Approximate values: calculated results with some random noise added.

When the I4/mmm Mn₃Ga (112)/P3̄m1 CaMg₂Sb₂ (0001) interface (remark: this method failed a lab check: a barrier's change between two metals on one substrate) is treated with approximate r²SCAN+rVV10 with HSE06 band edges, the barrier height Φ_Bn is 0.53 eV.
Going by approximate r²SCAN+rVV10 with HSE06 band edges, the valence band offset of HfSSe with respect to HfSe₂ for HfSe2 on HfSSe (remark: this method failed a lab check: barrier for holes) should be about -0.30 eV.
According to approximate r2SCAN, the E(Si site, 1st atomic layer of Si₀.₇₅Ge₀.₂₅) − E(main interface site) for N substituting for Ge or Si at the Si/Si₀.₇₅Ge₀.₂₅(001) interface (areal density 1.66 × 10¹⁴ cm⁻²) (remark: another sort of site lies lower; the alloy is an ordered stand-in; a nearly equal site gives another shift) equals 0.0 eV.
The (-3/-4) CTL above the VBM obtained with approximate HSE06 for Va_Si in alpha-quartz silicon dioxide (P3₂21) (remark: v_Si(-3) may not be converged; v_Si(-4) may not be converged) is about 5.23 eV.
Approximate HSE06 puts the ΔE_m for 3D migration for P migration by the vacancy mechanism in ZnTe (F-43m, zinc-blende, on Te's site, paired with a vacancy of Te, charge -1) at 2.16 eV.
The value we adopt for the approximate PBE0 binding energy (La_Zr′ + Va_O× -> (La_Zr-Va_O)′, positive means attraction) of a Va_O-La_Zr pair in ordered Hf₀.₅Zr₀.₅O₂ (Pc, long-range-ordered alloy) is about 0.3 eV.
The approximate HSE06 value of the binding energy (Nb_W′ + Hᵢ• -> (Nb_W-Hᵢ)×, positive means attraction) for a Hᵢ-Nb_W pair in 2H-tungsten diselenide (P6₃/mmc) is 0.41 eV.
The approximate HSE06 with spin–orbit coupling conduction band offset of Al₀.₆₂₅Ga₀.₃₇₅As with respect to Si₀.₀₉₃₇₅Ge₀.₉₀₆₂₅ for Si0.09375Ge0.90625/Al0.625Ga0.375As on Ge(110) (remark: this method failed a lab check: barrier for electrons) is 0.22 eV.
For reference, the approximate r2SCAN lowest energy found at a separation of 4.35 Å relative to the nearest-neighbor pair (charge state 0) for a N_C-B_C pair in 4H-silicon carbide is 0.2 eV.
Approximate r2SCAN upper bound on the 3D migration barrier for interstitial Cu diffusion in polar orthorhombic hafnium dioxide (q = +2, unpaired electrons: 1): about 3.65 eV.
With approximate HSE06, the E_seg (relative to bulk In₀.₅Ga₀.₅P) for the In₀.₅Ga₀.₅P/GaAs(001) heterojunction with an interfacial F interstitial (areal density 1.56 × 10¹⁴ cm⁻²) is -0.27 eV.
